According to ML-r2SCAN with HSE06 band edges, a Ti_Nb center in Li4Ta3NbO12 (R3) (in the growth that favours it most) (remark: further charges may be stable) has a formation energy with Fermi level in mid gap of -0.3 eV. According to ML-r2SCAN+rVV10 with HSE06 band edges, Au on Ga's site in AuGa2AsS2 (I-4m2) (in the growth that favours it most) (remark: further charges may be stable) has a formation energy with Fermi level in mid gap of 1.5 eV. According to ML-r2SCAN with HSE06 band edges, a Gd_La center in LaVO4 (I41/amd) (in the growth that favours it most) (remark: further charges may be stable) has a formation energy with Fermi level in mid gap of -0.1 eV. According to ML-r2SCAN with HSE06 band edges, a F_S center in Ge3Ir2S3 (R-3) (in the growth that favours it most) (remark: further charges may be stable) has a formation energy with Fermi level in mid gap of 1.9 eV. According to ML-r2SCAN with HSE06 band edges, an Au_Zn center in Zn2SiO4 (I-42d) (in the growth that favours it most) (remark: further charges may be stable) has a formation energy with Fermi level in mid gap of 2.4 eV. According to ML-r2SCAN+rVV10 with HSE06 band edges, a V_As center in Ba2MnAs2 (Ibam) (in the growth that favours it most) (remark: further charges may be stable) has a formation energy with Fermi level in mid gap of 1.1 eV. At the ML model of the study of a defect (r2SCAN, against HSE06's band edges) level, interstitial H in AlGeO2(AsO4) (P1) (remark: further charges may be stable) shows a defect's formation energy in mid-gap, under the growth that favours it of 0.4 eV. According to ML-r2SCAN with HSE06 band edges, a Si_N center in HgPbN14 (Pnma) (in the growth that favours it most) (remark: further charges may be stable) has a formation energy with Fermi level in mid gap of 4.9 eV. According to ML-r2SCAN+rVV10 with HSE06 band edges, a V_Se center in CaSe (Fm-3m) (in the growth that favours it most) (remark: further charges may be stable) has a formation energy with Fermi level in mid gap of -0.2 eV. At the ML-r2SCAN with HSE06 band edges level, Sb on Sn's site in Cu2MgSnS4 (I-42m) (in the growth that favours it most) (remark: further charges may be stable) shows a formation energy with Fermi level in mid gap of 0.9 eV. At the ML-r2SCAN with HSE06 band edges level, H on O's site in Ca4Ta2O9 (P21/c) (in the growth that favours it most) (remark: further charges may be stable) shows a formation energy with Fermi level in mid gap of 0.0 eV. At the ML model of the study of a defect (r2SCAN+rVV10, against HSE06's band edges) level, a H_i center in KB5C (P4mm) (remark: further charges may be stable) shows a defect's formation energy in mid-gap, under the growth that favours it of 2.1 eV. At the ML-r2SCAN with HSE06 band edges level, a Sr_Ge center in Ga4GeO8 (C2/m) (in the growth that favours it most) (remark: further charges may be stable) shows a formation energy with Fermi level in mid gap of 4.9 eV. According to an ML model of the study of a defect (r2SCAN, against HSE06's band edges), substitutional vanadium on the germanium site in Y2Ge2O7 (Fd-3m) (remark: further charges may be stable) has a defect's formation energy in mid-gap, under the growth that favours it of 0.3 eV. According to ML-r2SCAN with HSE06 band edges, H on O's site in BaO (Fm-3m) (in the growth that favours it most) (remark: further charges may be stable) has a formation energy with Fermi level in mid gap of -0.5 eV. At the ML-r2SCAN with HSE06 band edges level, a V_Ce center in Na2CeS3 (C2/m) (in the growth that favours it most) (remark: further charges may be stable) shows a formation energy with Fermi level in mid gap of 3.0 eV.